# Estimates from a network trained on simulations for real and hypothetical materials

Compound & Symmetry & Functional & Result \\
\hline
LaCoRuP2 & I-4m2 & ML-r2SCAN & unscreened plasma frequency 4.01 eV \\
In2Au3 & P4/nmm & ML-r2SCAN & unscreened plasma frequency 6.67 eV \\
BaIrSn2 & Cmcm & ML-r2SCAN & unscreened plasma frequency 3.72 eV \\
CaPdSbAl2 & I4mm & ML-r2SCAN & unscreened plasma frequency 4.18 eV \\
YbCa2Sb2 & P-3m1 & ML-r2SCAN+rVV10 & unscreened plasma frequency 0.60 eV \\
IrV3S8 & C2/m & ML-r2SCAN+rVV10 & unscreened plasma frequency 1.47 eV \\
LaIrPdP2 & P4/nmm & ML-r2SCAN & unscreened plasma frequency 3.67 eV \\
La12AlIn4Au & P6322 & ML-r2SCAN & unscreened plasma frequency 1.58 eV \\
ZnIr5Ge & P4/mmm & ML-r2SCAN & unscreened plasma frequency 4.92 eV \\
NbAgAu2 & P4/mmm & ML-r2SCAN & unscreened plasma frequency 6.43 eV \\
Cu3P8S24 & Pm & ML-r2SCAN & unscreened plasma frequency 0.58 eV \\
U4Al6Tc7Hg2Ge7 & Immm & ML-r2SCAN & unscreened plasma frequency 1.68 eV \\
Co2Ni7H2 & C2/m & ML-r2SCAN, from the Fermi surface & mean plasma frequency 4.62 eV \\
Ni5B3 & C2 & ML-r2SCAN & unscreened plasma frequency 3.01 eV \\
Mg12In7Cu16Sn & Cm & ML-r2SCAN & unscreened plasma frequency 5.43 eV \\
La4Co2Zn3 & P2/m & ML-r2SCAN & unscreened plasma frequency 2.32 eV \\
Ba3ZnAl4 & Pmmn & ML-r2SCAN & unscreened plasma frequency 1.84 eV \\
TaMoWC2 & P3m1 & ML-r2SCAN & unscreened plasma frequency 5.37 eV \\
Ta3Co2Au3 & P-42c & ML-r2SCAN & unscreened plasma frequency 2.28 eV \\
CoIrTi & Pnma & ML-r2SCAN & unscreened plasma frequency 2.71 eV \\
Y4TaZnGe3Rh4 & C2/m & ML-r2SCAN & unscreened plasma frequency 2.53 eV \\
Zr4BiAs2P & P-6m2 & ML-r2SCAN & unscreened plasma frequency 2.50 eV \\
Zr2Cr2Si2N & C2/m & ML-r2SCAN & unscreened plasma frequency 2.24 eV \\
Al10CoCuNi6 & R3m & ML-r2SCAN & unscreened plasma frequency 5.02 eV \\